melt-quenched amorphous Se-Sb-As-S (29 at.% Sb, 12 at.% As and 8 at.% S, balance Se)
functional: ML-r2SCAN+rVV10
remark: a learned potential made the glass
Young's modulus: 18 GPa

NbMnGe contact on 6H-SiC (0001)
functional: ML-r2SCAN with HSE06 band edges
remark: this method failed a lab check
n-type SBH: 1.0 eV

GdSiP8Pt9 (P4mm)
functional: ML-DFT (r2SCAN)
compression modulus: 167 GPa

Ba2PdMg4 (Pnma)
functional: ML-r2SCAN+rVV10
shear modulus G: 12 GPa

Ge2SiAs3 (C2/m), tin-for-arsenic substitution (Sn_As)
functional: ML-hybrid DFT (HSE06)
remark: further charges may be stable
acceptor ionization energy (0/−): 0.0 eV

In0.3125Ga0.6875As–In0.9375Al0.0625P heterointerface, strained to Al0.4375Ga0.5625As (001)
functional: ML-HSE06 with spin–orbit coupling
remark: this method failed a lab check
valence-band edge of the first layer above that of the second layer: 0.5 eV

crystalline MoZnN2/amorphous Al2O3 interface
functional: ML-DFT (r2SCAN)
remark: a learned potential made the glass
work of separation W_sep without relaxation: 1.7 J/m^2

SnHf (20-23) (P-6m2)
functional: ML-DFT (LDA)
surface energy γ: 1.3 J/m^2

CuN2O6 (P4_12_12)
functional: ML-r2SCAN+U+rVV10
E_f: -0.4 eV atom⁻¹

InAgSi2As4 (C2/m), vanadium-for-silver substitution
functional: ML-DD-RSH-CAM
remark: further charges may be stable
acceptor ionization energy (0/−): 0.6 eV

crystalline Ti3Mo/amorphous HfO2 interface, with 2 O/nm² at the interface
functional: ML-DFT (r2SCAN)
remark: a learned potential made the glass; this method failed a lab check
effective workfunction Φ_eff: 3.6 eV

PuYSe3 (001) (Cmcm)
functional: ML-r2SCAN+rVV10
ionisation energy: 5.2 eV

Ba3NdY2Ag3Se9 (P31m), (11-20) surface, from the bulk band edges
functional: ML-hybrid DFT (HSE06)
remark: 4f levels left out
ionisation energy: 4.9 eV

single-layer GeS/Cu (111)
functional: ML-r2SCAN+rVV10 with HSE06 band edges
remark: this method failed a lab check
n-type SBH: 1.0 eV

V4GeIn2As (P-6m2)
functional: ML-DFT (r2SCAN)
compression modulus: 96 GPa

single-layer WSi2N4/Nb (110)
functional: ML-r2SCAN+rVV10 with HSE06 band edges
remark: this method failed a lab check
n-type SBH: 0.5 eV

melt-quenched amorphous lanthanum niobium boron oxide (Nb/(La+Nb+B) = 0.4, B/(La+Nb+B) = 0.15)
functional: ML-r2SCAN+rVV10
remark: a learned potential made the glass
Young's modulus: 74 GPa

InHg2AgTe4 (001) (I-42m)
functional: ML-r2SCAN+rVV10
ionisation energy: 5.3 eV

Ca (001)/Sc2Si2O7 (110) (thortveitite structure) interface
functional: ML-r2SCAN+rVV10
remark: this method failed a lab check
work of separation (WoS): 1.0 J/m^2

PbZr0.75Ti0.25O3–BaZrO3 heterointerface, strained to PbZr0.25Hf0.75O3 (001)
functional: an ML model of a dielectric-dependent hybrid with spin–orbit coupling
remark: this method failed a lab check
valence-band edge of the first layer above that of the second layer: 1.1 eV

Zn2MnS3 (Pm)
functional: ML-DFT (r2SCAN)
E_f: -1.0 eV atom⁻¹

β-In0.5Ga1.5O3–β-Al0.75Ga1.25O3 heterointerface, strained to β-AlGaO3 (010)
functional: an ML model of a dielectric-dependent hybrid with spin–orbit coupling
remark: this method failed a lab check
valence-band edge of the first layer above that of the second layer: 0.1 eV

Si3Ge2PbSe3O6 (010) (C2/c)
functional: ML-DFT (r2SCAN)
surface energy γ: 0.4 J/m^2

Ba4Si3 (R-3m)
functional: ML-r2SCAN+rVV10
predicted bandgap energy: 0.0 eV